Output of a DFT surrogate for known or invented materials.

* YSnCuSi2 (I-4m2): ML-r2SCAN R(450 nm) 56.2 %
* RuIn5Al4 (P4/mmm): ML-r2SCAN R(450 nm) 72.0 %
* Ge$_2$Pt$_5$ (Fddd): ML-r2SCAN R(450 nm) 54.0 %
* Pd$_2$Rh$_7$Sc$_3$ (R$\bar{3}$m): ML-r2SCAN R(450 nm) 63.3 %
* Y3AgIn3Ge2 (P-62m): ML-r2SCAN R(450 nm) 55.6 %
* RbRe$_3$Se$_3$ (P6$_3$/m): ML-r2SCAN+rVV10 R(450 nm) 37.0 %
* Ag$_8$YZn$_4$ (I4/mmm): ML-r2SCAN R(450 nm) 66.4 %
* OPdTi$_6$ (C2/m): ML-r2SCAN R(450 nm) 53.4 %
* CuLi (Imma): ML-r2SCAN R(450 nm) 66.6 %
* Y2Rh2Be (Cmce): ML-r2SCAN R(450 nm) 49.1 %
* Ag$_3$AuSr (Cmcm): ML-r2SCAN R(450 nm) 65.6 %
* Al$_2$Hf (I4/mmm): ML-r2SCAN R(450 nm) 54.6 %
* Cu$_4$Sn$_4$SrY (P4mm): ML-r2SCAN R(450 nm) 50.6 %
* AlNb$_2$V (F$\bar{4}$3m): ML-r2SCAN R(450 nm) 55.3 %
* Ba$_{21}$Ir$_{32}$Sr$_3$Zn$_{16}$ (Cmcm): ML-r2SCAN R(450 nm) 46.7 %
* Mg3In13 (P4/mmm): ML-r2SCAN R(450 nm) 90.5 %